Estimates, from a fitted model

compound | ML-estimated phononic thermal conductivity [W/(m K)]
Cs₅In₃Mn₄ 1.2
Sr₁₁Pt₆Sb₁₂ 1.5
Cr4MnPB2 (space group I4/mcm) 17
CaZnSe2 2.1
NdNbP 7.2
In0.86Ga0.14As 11
ZrCoP 16
Li0.8LaBi1.98Sb0.05 1.3
CaLiSb (space group P6₃/mmc) 2.4
K₂SiTe₃ 0.61
NbFeAu 7.6
Tb₂Ge₂Se₅ 1.1
Ta₀.₈₁SbCo₀.₂₅Ir₀.₇₅ 3.4
CdSiAg₂Te₄ (space group I4̄) 0.62
Hf₀.₈₁Pt₀.₀₅Ni₀.₉₅Sb 3.7
NbNiSb₆ 2.1
K₃.₇₅Rb₁.₂₅SiSb₃ 0.44
RuAs₂Te 5.1
ErPdSb 5.0
NaLaZnS₃ (space group Cmcm) 1.6
Zn0.98Fe3.96In0.04Sb12.08 1.7
B0.3O0.7 6.7
YbCd₂P₂ 3.4
Pt₁.₂₄Ir₀.₇₆Si 6.6